Surrogate-model predictions

A Fe_i interstitial beside a F interstitial in m-HfO2 was studied in surrogate HSE06 (remark: shallow levels aren't counted), where its charge transition level (-1/-3) below the conduction band minimum equals 0.1 eV.